ML estimates for real and hypothetical materials.

[ML-r2SCAN] CaNi2Ge [Cmcm]: solar absorptance αs (opaque) = 41.9 %